# ML estimates for real and hypothetical materials (not calculations)

LaMnO₄Cl [C2/m]
functional: ML-HSE06
estimated energy band gap: 1.93 eV

Sr6ZnOs2O12 [C2/m]
functional: ML-GW (G₀W₀@r2SCAN)
estimated energy band gap: 2.37 eV

Al5TlAgHgSe9 [C2/c]
functional: ML-HSE06
estimated energy band gap: 0.99 eV

C₇H₁₁Br₃O₄ [P2₁]
functional: ML-HSE06
estimated energy band gap: 5.34 eV

Ga2RuRhC [P4/mmm]
functional: ML-HSE06
estimated energy band gap: 0.00 eV

chalcopyrite BeGeN₂
functional: ML-HSE06
estimated energy band gap: 4.56 eV

ZrAg14Ru14O46 [P3]
functional: ML-HSE06
estimated energy band gap: 0.25 eV

La₂OS₂ [Pnma]
functional: ML-HSE06
estimated energy band gap: 2.96 eV

Nb₂SeO₆ [P4₂/mnm]
functional: ML-HSE06
estimated energy band gap: 1.84 eV

FeGeAsO₆ [P3̄1c]
functional: ML-HSE06
estimated energy band gap: 3.55 eV

C11H14ClN3O2S [P-1]
functional: ML-HSE06
estimated energy band gap: 3.91 eV

CdMg4S5 [I-4]
functional: an ML model of an optimally tuned hybrid with spin-orbit coupling
estimated energy band gap: 4.95 eV

Y₂Cr₇N₉ [C2/m]
functional: ML-HSE06
estimated energy band gap: 1.61 eV

LaAgSbO [P4/nmm]
functional: ML-HSE06
estimated energy band gap: 0.00 eV

KGaTe2 [P-1]
functional: ML-HSE06
estimated energy band gap: 2.02 eV

Ba₂La₂Bi₂P [I4/mmm]
functional: ML-HSE06
estimated energy band gap: 0.00 eV